## melilite-type Ba2MgGe2O7, substitutional C on the O site (CO)
ML-DD-RSH-CAM results
remark: further charges may be stable
(0/+1) level relative to the valence band maximum: 4.35 eV

## ordered In0.5Ga0.25Al0.25P (I-42m, no. 121), substitutional Sn on the In site (SnIn)
ML-HSE results
remark: further charges may be stable
(0/+1) level relative to the valence band maximum: 2.11 eV

## Ca3MgO4 (Cmmm, no. 65), substitutional Al on the Mg site (AlMg)
ML-DD-RSH-CAM results
remark: further charges may be stable
(0/+1) level relative to the valence band maximum: 6.42 eV

## Sc2(CN2)3 (R-3c), Fe on Sc's site
ML-r²SCAN with HSE06 band edges results
remark: further charges may be stable
(0/+1) level relative to the valence band maximum: 0.86 eV